Estimated by a model fitted to DFT

[estimated r2SCAN+rVV10] α-Pt2Si(101) deposited on β-Ba2TiO4(010) (remark: this method failed a lab check: work of separation): interfacial work of separation = 0.83 J m-2
[estimated r2SCAN+rVV10] fluorite CaF2(111) deposited on β-BaCu4S3(010): interfacial work of separation = 0.4 J m-2